Estimates for ideal, clean interfaces

CsCl-type PrCd(100)/tetragonal Ta5Ge3(110) junction
functional: ML-r2SCAN+rVV10
work of separation (WoS): 2.9 J/m2